Machine-learning estimates, not calculations

| formula | functional | work of separation [J m⁻²] |
|---|---|---|
| orthorhombic YGe (010)/cubic YB6 (110) | ML-estimated r2SCAN+rVV10 | 2.9 |